These calculated values have been blurred a little, so none is exact

Q: What does approximate r2SCAN give for interstitially diffusing Ni carrying total charge 0 in rock-salt MgO?
A: The energy barrier for diffusion (excluding formation) (in all three dimensions) is 1.19 eV.

Task: estimate the approximate HSE06 result for a complex of one Si atom in place of a host Hf atom and substitutional Nb on the Hf site at nearest-neighbour separation in monoclinic HfO2.
Answer: pair binding energy at total charge +1 0.31 eV

Q: What does approximate HSE06 give for Re replacing a Mo atom in 2H-MoS2 (P63/mmc) (remark: the donor level of Re_Mo is probably too deep)?
A: The location of ε(+1/0) above the valence band edge is 0.94 eV.

Task: estimate the approximate HSE06 result for a vacant N site beside O substituting for N in β-Si3N4 (P63/m).
Answer: binding energy (attraction positive) for O_N(+1) + v_N(+1) → O_N–v_N(+2) -0.19 eV

Task: estimate the approximate HSE06 result for substitutional Ge on the Zr sublattice paired with Nb on the Zr site in monoclinic ZrO2.
Answer: stabilization energy of the pair in Ge_Zr(-2) + Nb_Zr(+1) → Ge_Zr–Nb_Zr(-1) 0.75 eV

Task: estimate the approximate r2SCAN result for W on interstitial sites [+4] in TiO2 (I41/amd) (anatase).
Answer: kinetic barrier to long-range diffusion (in all three dimensions) 1.73 eV

Task: estimate the approximate HSE06 result for B occupying one Al site and substitutional Ge on the Al site on neighbouring sites in wurtzite AlN (P63mc).
Answer: location of ε(+1/-1) above the valence band edge 4.42 eV

Q: What does approximate HSE06 give for Al on La's site next to N on O's site in hexagonal La2O3?
A: The binding energy with pair and constituents neutral is -0.06 eV.